Estimates, from a fitted model

# ML-estimated mean atomic volume [Å³]
Sr2YbBiO6 14.51
monoclinic BaSi(PO$_{4}$)$_{2}$ (No. 15) 12.43
AlH$_{12}$Sn$_{4}$N 14.20
SrSc$_{2}$Si$_{3}$O$_{10}$ 11.97
Li$_{3}$TeIO$_{4}$ 14.95
K4Au6Se5 (P31m) 28.2
Zn$_{0.25}$Cd$_{0.75}$Sb 27.7
La$_{0.75}$Y$_{0.25}$TaO$_{2}$F 14.14